formula, space group, method, modulus of rigidity (G) [GPa]
MnFe6H, I4/mmm, ML-DFT (r2SCAN), 67
cubic InHf, "Pm-3m, #221", ML-r²SCAN+rVV10, 46.9
orthorhombic WO5P, "Pna2_1, #33", ML-r²SCAN+U+rVV10, 55
monoclinic Th6AsS4, "C2/m, #12", ML-DFT (r2SCAN), 38.6
Mn3LaTa3N8, R-3m, ML-DFT (r2SCAN), 94
Mn3Al4Zn2Ga6Br40, Cmmm, ML-r²SCAN+rVV10, 7.3
rhombohedral Bi3ThLa3, "R3c, #161", ML-r²SCAN+rVV10, 28.5
tetragonal VFeSr30O32, "P4/mmm, #123", ML-r²SCAN+U, 57
triclinic Cd2Al4Si3Te5S8, "P-1, #2", ML-r²SCAN+rVV10, 12.8
monoclinic MnP2O7, "P2_1, #4", ML-r²SCAN+U, 57
GeTeS, P-1, ML-r²SCAN+rVV10, 8.7
SrPdAu2O4, C2/m, ML-r²SCAN+U, 26.7